Machine-learned estimates follow: all values approximate what the named method would give, and none is a calculation or measurement. Some random noise has been added.

The ML-predicted r2SCAN+rVV10 number for the relaxed interfacial work of separation of the Os(0001)-on-YF<sub>3</sub>(001) interface carrying oxygen at 0.57 monolayer coverage (remark: this method failed a lab check: a work of adhesion's change between two substrates) is about 0.5 J/m2.
Going by ML-predicted r2SCAN+rVV10, the interfacial work of separation for Pb(111) on YF<sub>3</sub>(111) with 2.5 fluorine atoms per square nanometre between them (remark: this method failed a lab check: a work of adhesion's change between two substrates) should be 0.7 J/m2.
Here the film-substrate work of separation (including relaxation, with the impurity remaining on the surface where it is more stable) for baddeleyite-structured HfO<sub>2</sub>(111) covered first with 4.1e14 chromium atoms per square centimetre and then with Pd(111) (remark: this method failed a lab check: a work of adhesion's change between two substrates) is given by ML-predicted r2SCAN+rVV10 as about 1.48 J/m2.
The predicted relaxed separation work (lower of the values for leaving the impurity on the film or on the substrate) for the TiN(001)-on-α-cristobalite-structured SiO<sub>2</sub>(001) interface carrying 2.1 atoms of sulfur per square nanometre (remark: this method failed a lab check: a work of adhesion's change between two substrates), using ML-predicted r2SCAN+rVV10, is about 1.46 J/m2.
